Machine-learning estimates, not calculations

cubic Sc2O3 (space group Ia-3), Nb_Sc-S_O pair by ML-predicted HSE06 (remark: shallow levels aren't counted) => transition level above valence band (-1/-2) 5.5 eV
monoclinic HfO2, Mg_Hf-O_i complex by ML-HSE06 (remark: shallow levels aren't counted) => transition level above valence band (-2/-4) 3.04 eV
anatase TiO2 (space group I41/amd), complex of Nb at a site normally held by Ti and the Li-on-Ti substitution at nearest-neighbour separation by ML-predicted HSE06 (remark: shallow levels aren't counted) => thermodynamic charge transition level (+2/+1) from the valence band 0.93 eV
zinc-blende SiGe (space group F-43m), Au atom occupying a Ge site next to P substituting for Si, an ordered alloy by surrogate HSE06 (remark: shallow levels aren't counted) => ε(+1/0) above the valence band maximum 0.02 eV